Surrogate-model predictions

- Sb(0001) on a SrO(110) substrate: ML-r²SCAN+rVV10 (remark: this method failed a lab check: a work of adhesion's change between two substrates) W_sep 0.72 J m⁻²
- tetragonal PaAs2(001)/zinc-blende ZnTe(110) stack: ML-r²SCAN+rVV10 (remark: this method failed a lab check: work of separation) W_sep 0.38 J m⁻²
- Pbam Ca2SnO4(010) on F-43m BAs(111)B: ML-r²SCAN+rVV10 W_sep 2.76 J m⁻²
- P63mc CdS(10-10) on Fm-3m CaO(100): ML-r²SCAN+rVV10 W_sep 0.68 J m⁻²